These calculated values have been blurred a little, so none is exact.

If approximate r²SCAN+rVV10 with HSE06 band edges is used for a bilayer with MoSeTe on top of WSTe (remark: this method failed a lab check: barrier for holes), the resulting VBM of WSTe relative to MoSeTe is 0.56 eV.
The approximate DFT (r2SCAN) value of the transition level ε(0/+1) measured from the VBM for an Au_{Si}-In_{Si} pair in diamond cubic Si (Fd-3m) is about 0.21 eV.
For C_{B} in BN (F-43m), the metastable transition level ε(0/+1) measured down from the CBM at the approximate hybrid DFT (HSE06) level of theory is 0.4 eV.
The value we adopt for the approximate r²SCAN+rVV10 with HSE06 band edges CBM of PbI2 relative to PtSeTe of a bilayer with PbI2 on top of PtSeTe is -0.30 eV.
The approximate hybrid DFT (HSE06) prediction for the binding energy E_b (> 0 is attractive) for neutral pair from neutral constituents of a Sc_{Ga}-V_{Ga} pair in wurtzite GaN (remark: Sc_Ga–v_Ga can rearrange into a lower defect) is -0.19 eV.
Using approximate r²SCAN+rVV10 with HSE06 band edges, we find that the VBM of CeO2 relative to RbErO2 for cubic CeO2(111) on a rhombohedral RbErO2(0001) substrate (remark: 4f levels left out) is -1.89 eV.
With exchange and correlation described by approximate r²SCAN (Ansatz, on a learned potential's structure, mesh ang: 32), the GB segregation energy E_seg per defect for the Mo Σ5(310) grain boundary with substitutional O at the tight site is about -2.16 eV.
Entry for As on Ge's site next to a vacancy of O in rutile GeO2 (P42/mnm): approximate hybrid DFT (HSE06) metastable transition level ε(+2/+3) measured down from the CBM = 1.70 eV.
Approximate r²SCAN+rVV10 with HSE06 band edges predicts the VBM of In2Se3-up relative to PbI2 for a bilayer with PbI2 on top of In2Se3-up (remark: this method failed a lab check: barrier for holes) to be about -0.21 eV.
Modelling Pmc21 AlInN2(010) [wurtzite (10-10)] on R-3c Ga2O3(01-12) with approximate r²SCAN+rVV10, one finds that the work per unit area to separate the interface into two free surfaces is about 1.25 J/m2.
In this work, the binding energy E_b (> 0 is attractive) for (F_{O}–Ta_{Sn})^{••} from F_{O}^{•} + Ta_{Sn}^{•} for a F_{O}-Ta_{Sn} pair in cassiterite (SnO2) at the approximate hybrid DFT (HSE06) level is about -0.41 eV.
If approximate r²SCAN+rVV10 is used for P4/mmm MnIr(112) on Cmc21 Bi2SiO5(110) (remark: this method failed a lab check: work of separation), the resulting work per unit area to separate the interface into two free surfaces is about 2.15 J/m2.
Note that the approximate DFT (r2SCAN) interface segregation energy with respect to a bulk-like site in In0.5Al0.5As for Se substituting for As at the In0.5Al0.5As/In0.5Ga0.5As(001) heterointerface (1.44 x 10^14 cm^-2) is -0.10 eV.
For V_{Ta}-mediated Sn_{Ta} diffusion in Ta (Im-3m, bcc), the approximate DFT (r2SCAN) highest transition-state energy among solute hops is about 0.8 eV.
